Neural-network predictions for possibly hypothetical materials.

crystal  space group  theory  estimated E_gap [eV]
SnCo4Fe2Ge  I4_1/amd, #141  ML-r²SCAN  0.00